Estimated by a model fitted to DFT

ML-estimated HSE06 run on cubic CaF2, complex of Re substituting for Ca and Sc in place of one Ca atom (remark: shallow levels aren't counted) finished: transition level above valence band (+1/0) = 7.42 eV
ML-predicted HSE06 run on w-AlN, Sr on the Al sublattice next to a single Nb atom replacing Al (remark: shallow levels aren't counted) finished: (+2/+1) level measured from the valence band maximum = 0.37 eV